Output of a DFT surrogate for possibly hypothetical materials (not first-principles results).

formula	space group	system	functional	specific surface energy [J m⁻²]
(10-11) potassium metaborate surface	No. 167	-	ML-r2SCAN	0.37
(121) V4Nb surface	No. 87	-	ML-r2SCAN+rVV10	2.72
(001) tetracyanoethylene surface	No. 14	-	ML-r2SCAN+D4	0.12
(120) V5Mg surface	No. 65	-	ML-r2SCAN	2.05
(10-12) AlPaTiO6 surface	No. 163	-	ML-r2SCAN	1.12
Zr10Ga6N	P-31m	(11-21) surface	ML-r2SCAN	1.82
(10-10) Y3PbAlS7 surface	No. 173	-	ML-r2SCAN	0.55
(111) ZrTi2Zn3 surface	No. 123	-	ML-r2SCAN	2.00
(0001) Ca2AuO2I surface	No. 166	-	ML-r2SCAN	0.41
(110) Hg3Si2P2Se4 surface	No. 122	-	ML-r2SCAN	0.39
(0001) CsBiSnCl6 surface	No. 149	-	ML-r2SCAN+rVV10	0.14
(111) CoTaO4 surface	No. 12	-	ML-r2SCAN	1.35
(100) LiAgZn2BeS4 surface	No. 111	-	ML-r2SCAN+rVV10	0.66
Zn2TeO5	P21	(102) surface	ML-r2SCAN+rVV10	1.15
(010) RbSc3O5 surface	No. 63	-	ML-r2SCAN+rVV10	0.73
(21-31) Ru3Zn2 surface	No. 164	-	ML-r2SCAN	1.91
(11-20) Dy4Cu3Al3Si17 surface	No. 161	-	ML-r2SCAN	1.14
Nb15N13	Immm	(001) surface	ML-PBEsol	1.65
(120) Zn2DyTaO6 surface	No. 14	-	ML-r2SCAN	1.24
(010) lead aluminate surface	No. 40	-	ML-r2SCAN	1.23
(001) MgTiN2 surface	No. 8	-	ML-r2SCAN	1.43
(10-11) W3Ir surface	No. 194	-	ML-r2SCAN	3.48
CsSbI4	C2/c	(10-1) surface	ML-r2SCAN	0.07
(211) Ni7Co2O9 surface	No. 225	-	ML-r2SCAN	1.85